Estimated by a model fitted to DFT

wurtzite zinc oxide, arsenic diffusing interstitially, q=-1; surrogate DFT-r2SCAN; migration barrier: 1.12 eV
diamond cubic silicon, silver-palladium pair (Ag(Si)–Pd(Si)); ML-estimated DFT-HSE06; binding energy (positive if they attract) (Ag_Si(-1) + Pd_Si(0) → Ag_Si–Pd_Si(-1)): 1.75 eV
3C-silicon carbide, germanium-oxygen pair (Ge(Si)–Oᵢ); ML-predicted DFT-HSE06 (remark: shallow levels aren't counted); transition level above valence band (+1/0): 0.3 eV
m-hafnium oxide, beryllium-fluorine pair (Be(Hf)–F(O)); ML-DFT-HSE06 (remark: shallow levels aren't counted); transition level above valence band (+2/+1): 0.44 eV
molybdenite (molybdenum disulfide) (P6₃/mmc), aluminum-vacancy pair (Al(Mo)–v(S)); estimated DFT-HSE06; binding energy (positive if they attract) (Al_Mo(-2) + v_S(0) → Al_Mo–v_S(-2)): 0.58 eV
alpha-quartz germanium dioxide, silver-hydrogen pair (Ag(Ge)–Hᵢ); surrogate DFT-HSE06; binding energy (positive if they attract) (between neutral defects): 5.37 eV
sapphire (alumina), copper at an interstitial site paired with vanadium at an interstitial site; estimated DFT-HSE06 (remark: shallow levels aren't counted); transition level above valence band (-1/-2): 7.81 eV
wurtzite AlN (P63mc), Mg on Al's site next to Re on Al's site; surrogate DFT-HSE06 (remark: shallow levels aren't counted); transition level below conduction band (+1/0): 2.97 eV
β-gallium oxide, tin-tungsten pair (Sn(Ga)–W(Ga)); estimated DFT-HSE06 (remark: shallow levels aren't counted); transition level above valence band (+4/+3): 1.47 eV
wurtzite gallium nitride, vacancy-mediated phosphorus diffusion on the nitrogen sublattice, q=-1; estimated DFT-r2SCAN; migration barrier: 4.24 eV
rhombohedral lanthanum aluminate (R3̄c), tin-strontium pair (Sn(Al)–Sr(Al)); surrogate DFT-HSE06 (remark: shallow levels aren't counted); transition level above valence band (+1/0): 0.65 eV
alpha-quartz silica (P3₂21), boron-scandium pair (B(Si)–Sc(Si)); ML-predicted DFT-HSE06; binding energy (positive if they attract) (B_Si(0) + Sc_Si(0) → B_Si–Sc_Si(0)): 1.49 eV
wurtzite beryllium oxide (P6₃mc), hafnium-phosphorus pair (Hf(Be)–P(O)); ML-DFT-HSE06 (remark: shallow levels aren't counted); transition level above valence band (-1/-2): 9.43 eV
tetragonal rutile tin dioxide, gallium-lithium pair (Ga(Sn)–Liᵢ); estimated DFT-HSE06; binding energy (positive if they attract) (Ga_Sn(0) + Li_i(+1) → Ga_Sn–Li_i(+1)): 0.34 eV
carbon (Fd3̄m), substitutional oxygen dopant paired with vanadium at an interstitial site; ML-estimated DFT-HSE06 (remark: shallow levels aren't counted); transition level above valence band (+1/0): 2.69 eV
IGZO (P2/m), germanium-zinc pair (Ge(Zn)–Zn(Ga)), chemically ordered alloy; estimated DFT-HSE06; binding energy (positive if they attract) (between neutral defects): 3.16 eV